All results below come from a machine-learned surrogate that estimates what the named method would give; none is a calculation or measurement. Some random noise has been added.

What does ML-estimated HSE06 give for the total binding energy (neutral cluster relative to all its separate neutral parts, positive if bound) of a complex of one vacancy and three In and one Al on adjoining lattice sites in Si (Fd-3m)? 5.9 eV.
The ML-estimated r2SCAN prediction for the relaxed film-substrate work of separation of the Al3Sc(111)/IrO2(110) (rutile structure) stack with 13.3 atoms of P per square nanometre between the layers (remark: not checked against measurements) is 1.3 J/m².
The ML-estimated r2SCAN data give the dopant segregation energy (positive if the dopant prefers the semiconductor interior to every interface site) for NbB2 on Si(110) with a single B atom replacing Si at the interface (remark: an idealized interface) as -0.8 eV.
Within the ML-estimated HSE06 approximation, the incremental interstitial binding energy for the defect in Ge (Fd-3m) made by adding Al at an interstitial site to a vacant site bordered by two Mg in substitutional positions (remark: all defects neutral) takes the value 2.78 eV.
Within the ML-estimated r2SCAN+rVV10 approximation, the work of separation after relaxation for HfO2(100) (polar orthorhombic hafnia structure) covered first with O at 2/3 monolayer coverage and then with TiN(001) (remark: this method failed a lab check: a work of adhesion's change between two substrates) takes the value 0.3 J/m2.
In ML-estimated r2SCAN, the dopant segregation energy (positive if the dopant prefers the semiconductor interior to every interface site) associated with Ge at a site normally held by Si at the interface of Pt2Ge on Si(001) (remark: an idealized interface) is -0.2 eV.
Evaluating the interface segregation energy (lowest-energy interface site minus semiconductor bulk site) for the Be_Ge substitutional defect located at the Ge(001)/Lu5Si3 boundary (remark: an idealized interface) with ML-estimated r2SCAN gives about -1.3 eV.
In ML-estimated HSE06, the binding energy (neutral pair relative to its separate neutral parts, positive if bound) associated with the nearest-neighbour configuration of substitutional S on the N site and substitutional Ga on the B site in cubic BN is 0.65 eV.
The short answer is that the ML-estimated r2SCAN+rVV10 film-substrate work of separation (including relaxation, with the impurity remaining on the surface where it is more stable) for Al3Sc(111) deposited over N at 1/2 monolayer coverage on α-cristobalite-type SiO2(001) (remark: this method failed a lab check: a work of adhesion's change between two substrates) is 2.7 J/m2.
For the nearest-neighbour configuration of a single Si vacancy and W on the Si sublattice in hafnon, HfSiO4, ML-estimated HSE06 gives the pair binding energy (energy of the isolated neutral defects minus that of the neutral pair) as 2.46 eV.
The ML-estimated r2SCAN+rVV10 data give the work of separation (relaxed, with the impurity staying on whichever surface gives the lower energy) for the Cr(110)/Y2O3(110) (bixbyite structure) stack with C at an areal density of 11.4 nm^-2 between the layers (remark: this method failed a lab check: a work of adhesion's change between two substrates) as 1.14 J/m2.
For a system consisting of the Ag(111)/rock salt-type TiN(110) interface after the addition of H at 4.0 atoms per nm² (remark: not checked against measurements), the ML-estimated r2SCAN relaxed separation work is 1.4 J/m2.
Evaluating the binding energy (neutral pair relative to its separate neutral parts, positive if bound) for Co at a site normally held by Ge in the first coordination shell of a vacancy on the Si sublattice in SiGe, ordered as zinc blende (the real alloy is random) with ML-estimated HSE06 gives 1.9 eV.
Density functional theory with ML-estimated HSE06 puts the neutral-state binding energy for the nearest-neighbour configuration of a single Mo interstitial and the Hf interstitial in wurtzite GaN at 2.32 eV.
For the 1NN complex of Ru substituting for Si with substitutional vanadium on the Si site in Si (Fd-3m), the ML-estimated HSE06 pairing energy (isolated neutral defects minus neutral pair, positive if bound) is 2.6 eV.
For a pair of adjacent defects in zinc-blende GaP comprising the Hf-on-Ga substitution and the O-on-P substitution (remark: all defects neutral), we find the ML-estimated HSE06 pairwise binding energy to be about 1.1 eV.
